- film of cubic LaSn₃ (110) on rhombohedral NaYS₂ (0001), fit 3: ML-r2SCAN+rVV10 shortest distance across the interface 2.9 angstrom
- film of cubic Al (111) on tetragonal MgSb₂O₆ (001), fit 2: ML-r2SCAN+rVV10 shortest distance across the interface 1.8 angstrom
- film of cubic Au (110) on cubic ZrMo₂ (111): ML-r2SCAN+rVV10 shortest distance across the interface 2.7 angstrom
- film of cubic Li (110) on tetragonal Sr₂TiO₄ (001): ML-r2SCAN+rVV10 shortest distance across the interface 1.8 angstrom